1. CdSiP2 (I-42d), (110) surface: an ML model of the study of adsorption in HSE06 (starting from r2SCAN's structures) ΔE_ads(H2O) at the HSE06 level -0.9 eV
2. BaY4Sb2IrO4 (R3m), (0001) face: an ML model of the study of adsorption in HSE06 (starting from r2SCAN's structures) ΔE_ads(OH) at the HSE06 level -1.2 eV
3. Mg2NiZn2 (Ibam), (101) face: an ML model of the study of adsorption in HSE06 (starting from r2SCAN's structures) oxygen adsorption energy calculated with the HSE06 hybrid functional -1.1 eV
4. Fe6CoIr (P-6), (21-31) face: ML-RPBE energy of oxygen adsorption with the revised Perdew–Burke–Ernzerhof (RPBE) functional -0.7 eV
5. ScCoNb (P-62m), (11-21) surface: ML-RPBE energy of sulfur adsorption with the revised Perdew–Burke–Ernzerhof (RPBE) functional -3.2 eV
6. NiAuTe (Cm), (100) face: an ML model of the study of adsorption in HSE06+D4 (starting from r2SCAN's structures) adsorption energy of hydrogen from HSE06 with the D4 dispersion correction 0.0 eV
7. Cu4Zn3 (P-3m1), (11-20) surface: ML-RPBE energy of hydrogen adsorption with the revised Perdew–Burke–Ernzerhof (RPBE) functional 0.0 eV
8. Ga2SbAs (I-42d), (100) surface: an ML model of the study of adsorption in HSE06+D4 (starting from r2SCAN+rVV10's structures) adsorption energy of oxygen from HSE06 with the D4 dispersion correction 0.7 eV
9. zirconium(IV) nitride (I4/mmm), (103) face: ML-RPBE energy of hydrogen adsorption with the revised Perdew–Burke–Ernzerhof (RPBE) functional -0.6 eV
10. Ca2MgIn5 (I4/mmm), (114) face: ML-RPBE energy of hydrogen adsorption with the revised Perdew–Burke–Ernzerhof (RPBE) functional 0.0 eV
11. NiSc6 (R-3), (0001) surface: an ML model of the study of adsorption in HSE06+D4 (starting from r2SCAN's structures) adsorption energy of hydrogen from HSE06 with the D4 dispersion correction -1.3 eV
12. Ta2Ru4ZnSi (P4/mmm), (100) face: an ML model of the study of adsorption in HSE06 (starting from r2SCAN's structures) ΔE_ads(CO) at the HSE06 level -2.2 eV
13. Pt7GaGe2 (I4/mmm), (001) face: ML-RPBE adsorption energy of OH calculated with the RPBE functional 0.4 eV
14. Ni10Ir7Pt9Rh6 (Im-3m), (310) face: ML-RPBE adsorption energy of CH3 calculated with the RPBE functional 0.5 eV
15. Sc2Mo3O12 (Pbcn), (100) surface: an ML model of the study of adsorption in HSE06+D4 (starting from r2SCAN's structures) E_ads of OH (HSE06+D4) 2.4 eV
16. ZrPdIn2 (P4/mmm), (114) surface: an ML model of the study of adsorption in HSE06+D4 (starting from r2SCAN's structures) E_ads of COOH (HSE06+D4) -1.9 eV
17. Hf3Tc3NiP6Rh4 (Pm), (101) surface: an ML model of the study of adsorption in HSE06 (starting from r2SCAN's structures) hydrogen adsorption energy calculated with the HSE06 hybrid functional -0.9 eV
18. CaV4Fe3CoO17 (P-1), (001) face: ML-DFT (r2SCAN) r²SCAN adsorption energy of NH3 -1.3 eV
19. La2Mg11ZrSc8ZnRh (F-43m), (110) face: ML-RPBE energy of nitrogen adsorption with the revised Perdew–Burke–Ernzerhof (RPBE) functional -2.6 eV
20. Ni3Sn4Ge9Sb2 (P2/m), (001) face: an ML model of the study of adsorption in HSE06 (starting from r2SCAN's structures) sulfur adsorption energy calculated with the HSE06 hybrid functional 0.0 eV
21. MnCuZnP2 (P4_2/nmc), (001) face: ML-RPBE energy of nitrogen adsorption with the revised Perdew–Burke–Ernzerhof (RPBE) functional 0.7 eV
22. Ca3YW6Si8 (P1), (001) face: ML-DFT (r2SCAN) r²SCAN adsorption energy of CO -2.2 eV
23. Eu3Si4P6 (P2_1/m), (001) face: ML-RPBE energy of hydrogen adsorption with the revised Perdew–Burke–Ernzerhof (RPBE) functional -0.1 eV
24. NiCuZn2 (Pmmn), (001) face: ML-RPBE energy of oxygen adsorption with the revised Perdew–Burke–Ernzerhof (RPBE) functional 0.6 eV